Output of a DFT surrogate (not calculations)

| crystal | functional | remark | result |
|---|---|---|---|
| V2AlC(0001) [P6_3/mmc]/BaCu2Se2(100) [Pnma] Schottky contact | ML-r²SCAN+rVV10 with HSE06 band edges | this method failed a lab check | E_c − E_F at the interface 0.78 eV |
| OsSi(100) [P2_13]/Ag2BaGeS4(001) [I-42m] | ML-r²SCAN+rVV10 with HSE06 band edges | - | ΔE_v (OsSi relative to Ag2BaGeS4) 0.53 eV |